Surrogate-model predictions

ML-predicted r2SCAN+rVV10 run on Nd(0001) on CoSi2(111) finished: work of separation W_sep = 3.9 J m⁻²
ML-predicted r2SCAN+rVV10 run on YGe(010) on Cu3Sn(100) finished: work of separation W_sep = 2 J m⁻²
ML-predicted r2SCAN+rVV10 run on Mo3Ga(110) on PdGa(110) finished: work of separation W_sep = 4.6 J m⁻²
ML-predicted r2SCAN+rVV10 run on TaRu(111) on Ba2CaWO6(110) (remark: this method failed a lab check: work of separation) finished: work of separation W_sep = 2.6 J m⁻²
ML-predicted r2SCAN+rVV10 run on Cmcm LaRh(010) on Fm-3m Na2Se(110) (remark: this method failed a lab check: work of separation) finished: work of separation W_sep = 0.6 J m⁻²
ML-predicted r2SCAN+rVV10 run on Nb2GaC(0001) on Nb6C5(11-1) finished: work of separation W_sep = 4.2 J m⁻²
ML-predicted r2SCAN+rVV10 run on Sr(111) on a wurtzite-type ZnO(10−10) substrate (remark: this method failed a lab check: a work of adhesion's change between two substrates) finished: work of separation W_sep = 1.5 J m⁻²
ML-predicted r2SCAN+rVV10 run on Fd-3m MgCu2(110) on F-43m CuI(110) (remark: this method failed a lab check: work of separation) finished: work of separation W_sep = 1.3 J m⁻²
ML-predicted r2SCAN+rVV10 run on Cd2GeAs4(001) on Cu2ZnGeS4(001) finished: work of separation W_sep = 0.6 J m⁻²
ML-predicted r2SCAN+rVV10 run on TaO2(110) on XeF3(10-1) (remark: this method failed a lab check: work of separation) finished: work of separation W_sep = 2.9 J m⁻²
ML-predicted r2SCAN+rVV10 run on CuAu(110) on MgB2(10-11) finished: work of separation W_sep = 2.4 J m⁻²
ML-predicted r2SCAN+rVV10 run on Hf(0001) on a TiO2-terminated cubic perovskite-type SrTiO3(001) substrate (remark: this method failed a lab check: a work of adhesion's change between two substrates) finished: work of separation W_sep = 2.8 J m⁻²
ML-predicted r2SCAN+rVV10 run on Mo2N(101) on Ti(0001) finished: work of separation W_sep = 5.1 J m⁻²
ML-predicted r2SCAN+rVV10 run on Bi2Ru2O7(100) on Pd(111) finished: work of separation W_sep = 1.7 J m⁻²
ML-predicted r2SCAN+rVV10 run on Nb3Sn(110) on Li(100) finished: work of separation W_sep = 2 J m⁻²
ML-predicted r2SCAN+rVV10 run on P-6m2 ZrTe(10-11) on P-6m2 MoC(10-10) finished: work of separation W_sep = 3.2 J m⁻²